Machine-learning estimates, not calculations

At the ML-estimated HSE06 level, Zn on Ga's site next to interstitial O in wurtzite GaN (P63mc) shows a defect-pair binding energy for Zn_Ga(-1) + O_i(-2) → Zn_Ga–O_i(-3) of -0.94 eV.
At the surrogate HSE06 level, a complex of Ta substituting for Hf and W substituting for Hf in monoclinic HfO2 shows a pair binding energy at total charge -2 of 0.01 eV.
At the ML-HSE06 level, the Be_Si-H_i complex in HfSiO4 (I41/amd) shows a binding energy when E_F lies at the valence band's top of 0.47 eV.
According to ML-predicted HSE06, the H interstitial directly beside S substituting for O in C-type Y2O3 has a charge-neutral pair binding energy of 0.51 eV.
According to ML-predicted HSE06, Cl on the C site next to an extra, interstitial Cu atom in 4H-SiC (P63mc) has a pair binding energy (Cl_C(0) + Cu_i(-1) → Cl_C–Cu_i(-1)) of 1.24 eV.
According to ML-HSE06, the K_Sn-Cl_i complex in rutile SnO2 has a binding energy when E_F lies at mid-gap of 2.13 eV.
According to ML-HSE06, a nearest-neighbor pair of Sc substituting for Ga and O substituting for As in zinc-blende GaAs (F-43m) (remark: shallow levels aren't counted) has a +1/-1 transition level relative to the CBM (downward) of 0.46 eV.
According to ML-HSE06, a nearest-neighbor pair of a Mn_i interstitial and zirconium substituting for lanthanum in hexagonal La2O3 (remark: shallow levels aren't counted) has a ε(+1/0) − E_V of 4.11 eV.